| Formula | Space group | Method | Remark | Predicted aV (lowest direct gap) [eV] |
|---|---|---|---|---|
| As2MgSr2 | Ibam | ML-r2SCAN+rVV10 | - | 1.11 |
| AsGaS4 | P-43n | ML-r2SCAN+rVV10 | - | 1.57 |
| barium zirconium selenide | P-1 | ML-r2SCAN+rVV10 | - | 4.50 |
| CrGeHO4 | P-42m | ML-r2SCAN | - | -4.31 |
| Al6O13Zn4 | I-43m | ML-r2SCAN | - | -4.16 |
| Bi2O15Sb3Sm3Tb2 | R-3 | ML-r2SCAN+rVV10 | 4f levels left out | 3.14 |
| Rb3S4V | Pnma | ML-r2SCAN+rVV10 | - | 0.15 |
| C4H12BKO12Ra | P1 | ML-r2SCAN+rVV10 | - | 0.70 |
| FrI6Tl5 | C2/m | ML-r2SCAN+rVV10 | - | 1.74 |
| ZnAl2GeO6 | C2/c | ML-r2SCAN | - | -0.34 |
| Ni15RhSi8O32 | P-1 | ML-r2SCAN+U | - | -0.09 |
| AsCO12Ru2Sr5 | C2 | ML-r2SCAN | - | 0.06 |
| Bi2K3LaSe6 | C2/m | ML-r2SCAN+rVV10 | - | -0.51 |
| Mg2NbO6Rh | P2_1/c | ML-r2SCAN | - | -2.05 |
| Bi2Cs3Ga | Ibam | ML-r2SCAN+rVV10 | - | -2.61 |
| BiLuO3 | Pnma | ML-r2SCAN | - | -0.62 |